Estimated by a model fitted to DFT

Cu(111) on CoSi2(110) (fluorite structure) was studied in estimated r2SCAN+rVV10 (remark: this method has passed no lab check, and failed one on pairs that react), where its work of separation equals 3.2 J/m².